{"compound": "amorphous Si–Sr–Al–O (17 at.% Si, 14.2 at.% Sr, 8.3 at.% Al and 60.6 at.% O)", "method": "ML-r²SCAN", "remark": "a learned potential made the glass", "formation energy [eV/atom]": -3.15}
{"compound": "GeSbP", "space_group": "Pm", "method": "ML-r²SCAN+rVV10", "estimated band gap [eV]": 0.00}
{"compound": "BiNd12La3Te3O21", "space_group": "Cmcm, no. 63", "method": "ML-HSE", "remark": "4f levels left out", "estimated band gap [eV]": 2.53}
{"compound": "Ta4Ca5O15", "space_group": "P321, no. 150", "method": "ML-r²SCANh", "energy of formation [eV per atom]": -3.34}
{"compound": "SnGaY4O", "space_group": "Cmcm, no. 63", "method": "ML-r²SCAN", "shear modulus [GPa]": 39.9}
{"compound": "K3YbS3O12", "space_group": "Cc, no. 9", "method": "ML-r²SCAN", "remark": "without LO-TO splitting", "top optical phonon [cm⁻¹]": 1247}
{"compound": "amorphous Si0.7Zn0.3O1.7 on GaN", "method": "ML-r²SCAN with hybrid band edges", "remark": "a learned potential made the glass; this method failed a lab check", "electron barrier [eV]": 2.64}
{"compound": "Al3Cu on amorphous HfO2", "method": "ML-r²SCAN", "remark": "a learned potential made the glass", "unrelaxed work of separation [J/m²]": 1.97}